Properties predicted by machine learning.

Formula  Space group  Theory  Unscreened plasma energy of free electrons [eV]
Y2TiIn2Bi3Pd7  P42/mnm  ML-r2SCAN meta-GGA  3.43
La2AuSn6  Amm2  ML-r2SCAN meta-GGA  3.48
Sr₃PtCu₈  R3m, rhombohedral  ML-r2SCAN meta-GGA  3.51
LaSiAu₂  Pmmn, orthorhombic  ML-r2SCAN meta-GGA  3.92
Ge₁₇Te₂₀As₇  Fmm2, orthorhombic  ML-r2SCAN+rVV10  2.01
Zr₃GaCo₂Sn₃Mo₅  I-4m2, tetragonal  ML-r2SCAN meta-GGA  2.30
AgBiZn  Imm2, orthorhombic  ML-r2SCAN meta-GGA  5.20
CaZr₂Ag₄Pt₂Au  Pm, monoclinic  ML-r2SCAN meta-GGA  3.39
SrLaCu₄  Pmmm, orthorhombic  ML-r2SCAN meta-GGA  4.59
Cu6Ga2Al  C2/m  ML-r2SCAN meta-GGA  7.79
Fe₃Co₂Ni₄₅Ge₁₀  P1, triclinic  ML-r2SCAN meta-GGA  2.59
RuZn2  P63/mmc  ML-r2SCAN meta-GGA  3.36
Al₅V₇Re₅Ag  Cm, monoclinic  ML-r2SCAN meta-GGA  2.29
Y₆Ge₄SiTe  Cmmm, orthorhombic  ML-r2SCAN meta-GGA  2.56
AuLa₂Zn₂Si₂  R3m, rhombohedral  ML-r2SCAN meta-GGA  2.92
BaScAs₂O₈  P-3m1, trigonal  ML-r2SCAN meta-GGA  1.08
Hf2NbSn  Cmcm  ML-r2SCAN meta-GGA  3.22
Au₅SnAs  I4/m, tetragonal  ML-r2SCAN meta-GGA  5.14
Mg₂Ta₂ZnRh₄  R-3m, rhombohedral  ML-r2SCAN meta-GGA  2.80
Li₃Mg₂Ir₃Zn  Amm2, orthorhombic  ML-r2SCAN meta-GGA  4.02
In₃PtAl₃  C2/m, monoclinic  ML-r2SCAN meta-GGA  5.67
ZrCo₃  Pm-3m, cubic  ML-r2SCAN meta-GGA  4.31
Zr₃NiAg₂In₃  P-62m, hexagonal  ML-r2SCAN meta-GGA  2.19
NbSnSb  Fddd  ML-r2SCAN meta-GGA  2.66